According to ML-r2SCAN on a learned potential's paths, Sc migration by the vacancy mechanism in ScSi3N5 in P212121 (charge: 3, path: the easiest) has a migration energy of 2.49 eV.